# Surrogate-model predictions for materials that may not exist (not calculations)

When the crystalline Ta₃HfC₄/Al₂O₃ interface is calculated with ML-r2SCAN (remark: a learned potential made the glass; this method failed a lab check), the effective gate work function φ_m,eff is 3.79 eV.